At the ML-r2SCAN level, orthorhombic Cu$_2$Nd$_2$Te$_5$ in Pbam shows an elastic anisotropy index Aᵁ of 0.285. According to ML-r2SCAN, rhombohedral Rh$_3$Fe$_{17}$Ga$_{21}$Nd$_3$Ca in R3m has an elastic anisotropy index Aᵁ of 0.251. At the ML-r2SCAN level, cubic InFe$_2$Zr$_2$Sb in P2$_1$3 shows an elastic anisotropy index Aᵁ of 0.123. At the ML-r2SCAN+rVV10 level, triclinic C$_{15}$H$_{14}$CoGd$_2$O$_4$ in P$\bar{1}$ shows an elastic anisotropy index Aᵁ of 2.58. According to ML-r2SCAN, rhombohedral KBSe$_2$ in R$\bar{3}$c has an elastic anisotropy index Aᵁ of 3.3. At the ML-r2SCAN+rVV10 level, cubic Ac$_6$CBi$_2$N in Fm$\bar{3}$m shows an elastic anisotropy index Aᵁ of 0.224. According to ML-r2SCAN+rVV10, orthorhombic B$_3$MnO in Cmmm has an elastic anisotropy index Aᵁ of 0.74. According to ML-r2SCAN+U, monoclinic Ti$_3$K$_2$O$_7$ in P2$_1$/m has an elastic anisotropy index Aᵁ of 1.70.